Surrogate-model predictions

Q: What does ML-predicted r2SCAN+rVV10 give for Imma BaPbO3(100) on I-42d ZnSnAs2(110)?
A: The work of separation is 2.28 J/m2.

Q: What does ML-predicted r2SCAN+rVV10 give for R-3m NaHoS2(10-14) on Pnma SrZrO3(010)?
A: The work of separation is 1.51 J/m2.